Estimates from a network trained on simulations for known or invented materials

[ML-HSE06 + SOC] interface of Al₀.₀₆₂₅Ga₀.₉₃₇₅As₀.₃₁₂₅P₀.₆₈₇₅ with Hg₀.₃₇₅Zn₀.₆₂₅S (substrate: Al₀.₆₂₅Ga₀.₃₇₅As(001)) (remark: this method failed a lab check): electron barrier from the first layer into the second = -0.73 eV
[ML-DFT (r2SCAN)] orthorhombic Bi₃Co₆SbSm₂Tc [Imm2, no. 44]: bulk modulus = 99 GPa
[ML-r2SCAN and HSE06] monoclinic CsP₂S₇Ta [C2, no. 5]: static permittivity = 8.8
[ML-r2SCAN+rVV10] Pt(001) on top of Li₃PO₄(110) (lithiophosphate structure) (remark: this method failed a lab check): work of separation = 0.68 J/m²
[ML-r2SCAN+rVV10] C3H8N4O2 [P21/c]: hole mass = 6.8 m_e
[ML-DFT (r2SCAN)] film of Sr on AlN(10-10): interface energy = 1.43 J/m²
[ML-DFT (r2SCAN)] monoclinic Ac₂BaO₇S [P2₁/c, no. 14]: mean electron mass = 0.67 electron masses
[ML-DFT (r2SCAN)] Sc6InAs2Se3 [C2/m]: predicted band gap = 0.00 eV
[ML-DFT (r2SCAN)] La6Zr26S31 [Pm-3m]: shear modulus = 60 GPa
[ML-hybrid DFT (HSE06)] trigonal CdMgPo₂ [P3m1, no. 156], Mg-site vacancy (remark: further charges may be stable): transition level above valence band (0/-1) = 0.22 eV
[ML-r2SCAN+rVV10] (102)-oriented orthorhombic Dy₂GeS₄ surface [Pnma, no. 62] (remark: 4f levels left out): ionization potential = 5.21 eV
[ML-DFT (r2SCAN)] (201)-oriented tetragonal Al₆MgPd surface [P4/mmm, no. 123]: surface energy = 0.96 J/m²
[ML-DFT (r2SCAN)] rhombohedral GdSn₄Ti₆ [R-3m, no. 166]: bulk modulus = 98 GPa
[ML-hybrid DFT (HSE06)] SrLi2LuNb3O11 [P1]: electronic permittivity = 4.31
[ML-r2SCAN+U and HSE06] MnSrTlO6 [P42nm]: electronic permittivity = 6.44
[ML-DFT (PBEsol)] BaTa3B6C8 [I-42m]: resistivity at 300 K = 41.9 μΩ cm